# Approximate values from a learned model for known or invented materials (not calculations)

| compound | symmetry | method | ΔE_N (RPBE) [eV] |
|---|---|---|---|
| Y2Co2Al(013) surface | Immm, orthorhombic | ML-RPBE | -1.50 |